# A fitted model's guesses (not simulated directly)

ML-DFT (r2SCAN) run on monoclinic Co2 F17 Nb1 Rb2 Y2 (Cc) finished: electron effective mass m* = 35 m_e
ML-r2SCAN with HSE06's shift run on amorphous Ge9Se42Te49 (remark: a learned potential made the glass; this method failed a lab check) finished: predicted Tauc band gap = 0.80 eV
ML-DFT (r2SCAN) run on tetragonal K3 Nb2 S7 (I4/mmm) finished: elastic shear modulus = 16.7 GPa
ML-DFT (r2SCAN) run on tetragonal Ni4 Sb4 Th3(110) surface (I-42m) finished: γ_surf = 1.21 J/m2
ML-hybrid DFT (HSE06) run on orthorhombic F2 Mn1 Ni1 O2 (Cmmm) finished: predicted energy band gap = 2.11 eV
ML-r2SCAN+rVV10 run on amorphous tin-germanium-arsenic-selenium (8 at.% Sn, 29 at.% Ge, 5 at.% As and 58 at.% Se) (remark: a learned potential made the glass) finished: elastic modulus = 20.9 GPa
ML-r2SCAN+rVV10 run on Al3Sc(111)/rutile-type IrO2(101) (remark: this method failed a lab check) finished: interface separation energy = 4.34 J/m2
ML-r2SCAN+rVV10 run on NbScCSe2 (P3m1) finished: predicted energy band gap = 0.00 eV